ML estimates for known or invented materials

The K–Sb antisite pair in KSbV₂O₈ (space group R3̄) (charge: 0) was studied in ML-r2SCAN meta-GGA, where its energy to exchange two nearby atoms equals 5.65 eV.

Ga and Pt on each other's sites in Pt5Ga4 (space group P63/mcm) (charge: 0) was studied in ML-r2SCAN meta-GGA, where its energy to exchange two nearby atoms equals 1.40 eV.

The Au–Sc antisite pair in Sc₂Au₂Y (space group R3̄m) (charge: 0) was studied in ML-r2SCAN meta-GGA, where its energy to exchange two nearby atoms equals 1.73 eV.

The Tm–H antisite pair in TmHO (space group R3̄m) (charge: 0) was studied in ML-r2SCAN meta-GGA, where its energy to exchange two nearby atoms equals 8.16 eV.

Within ML-r2SCAN meta-GGA, the Co–Fe antisite pair in Co₁₀Fe₃ (space group P6₃/mmc) (charge: 0) is found to have an energy to exchange two nearby atoms of -0.10 eV.

The Ca–Cu antisite pair in CuCaGe₄O₁₀ (space group P4/ncc) (charge: 0) was studied in ML-r2SCAN meta-GGA, where its energy to exchange two nearby atoms equals 1.93 eV.

Within ML-r2SCAN meta-GGA, the Ag–Ir antisite pair in AgIr₂Ca₂ (space group C2/c) (charge: 0) is found to have an energy to exchange two nearby atoms of 0.48 eV.

The Sc–In antisite pair in ordered In₀.₇₅Sc₀.₂₅N (space group Cm) (charge: 0) was studied in ML-r2SCAN meta-GGA, where its energy to exchange two nearby atoms equals -0.15 eV.